Output of a DFT surrogate for real and hypothetical materials

HoCuHf (Imma)
functional: ML-r2SCAN
bulk modulus: 87 GPa

Ti-Ge-O-N glass (cation ratio Ti:Ge = 51:49, N/(N+O) = 0.37)
functional: ML-r2SCAN
remark: a learned potential made the glass
predicted gap with tail states: 2.11 eV

Td-WTe₂/monolayer WSSe (Se side down) junction
functional: ML-r2SCAN+rVV10 with HSE06 band edges
remark: this method failed a lab check
electron barrier: 1.26 eV

AgNa2TaS4 (Ama2)
functional: ML-r2SCAN+rVV10
electron effective mass: 2.37 m_e

NaCl(100) on a NaMgF₃(010) substrate
functional: ML-r2SCAN+rVV10
remark: this method failed a lab check
work of separation: 0.69 J/m²

YPt₃(111) on a PoO₂(110) substrate
functional: ML-r2SCAN+rVV10
remark: this method failed a lab check
work of separation: 2.01 J/m²

LaMo₂N₄(100) (Pnnm, orthorhombic)
functional: ML-r2SCAN
work function: 2.27 eV

Nb (R-3m), dilute In solute
functional: ML-r2SCAN+rVV10
heat of solution from its element: -0.37 eV